To the reader: each result here is what a machine-learned model estimates the named functional would give, not a calculation or measurement. Some random noise has been added.

ML-predicted r2SCAN+rVV10 puts the relaxed film-substrate work of separation for the Fe(110)/delafossite-type PdCoO2(01-12) junction incorporating 9.3e14 Mg atoms per square centimetre (remark: this method has passed no lab check, and failed one on pairs that react) at about 2.9 J/m².
The ML-predicted r2SCAN+rVV10 value of the relaxed separation energy per unit area for a layer of Cu(001) on a substrate of molybdenum disilicide-type MoSi2(001) with a sheet density of 7.8e14 Cl atoms per cm² sandwiched between them (remark: this method has passed no lab check, and failed one on pairs that react) is 0.6 J/m².
The ML-predicted r2SCAN+rVV10 functional places the work of separation (relaxed separated slabs minus the joined interface, per unit area, with the impurity on its preferred side) for C-ended W2C(110) (ζ-Fe2N structure) covered first with an amount of B equivalent to 2/3 ML and then with W(110) (remark: this method has passed no lab check, and failed one on pairs that react) at about 3.78 J/m2.
According to ML-predicted r2SCAN, the relaxed work of separation (impurity left on the energetically preferred surface) for an interface holding N impurities at 1.2e15 cm⁻² between Au(001) and CoSi(110) (FeSi structure) (remark: not checked against measurements) equals 0.5 J/m².
Going by ML-predicted r2SCAN+rVV10, the relaxed film-substrate work of separation for a layer of Al(111) on a substrate of SnO2(110) (rutile structure) with 7.0 atoms of Mn per square nanometre sandwiched between them (remark: this method failed a lab check: a work of adhesion's change between two substrates) should be about 2.2 J/m².
For Sn(100) on β-YF3-type YF3(001) with 1.25 ML of Al where the two meet (remark: this method failed a lab check: a work of adhesion's change between two substrates), we find the ML-predicted r2SCAN+rVV10 impurity-modified work of separation to be 0.8 J/m2.
The ML-predicted r2SCAN+rVV10 number for the work of separation (relaxed, with the impurity staying on whichever surface gives the lower energy) of a film of Nb(110) on Nb2O5(111) (B-type pentoxide structure) with 1.08 ML of O at the interface (remark: this method failed a lab check: a work of adhesion's change between two substrates) is 1.3 J/m2.
If you need the relaxed adhesion energy (work per area to split the interface, minimized over which surface keeps the impurity) for Na(110) on CrB-type TaB(111) with a sheet density of 2.5e14 H atoms per cm² between them (remark: not checked against measurements), ML-predicted r2SCAN gives 1.1 J/m².
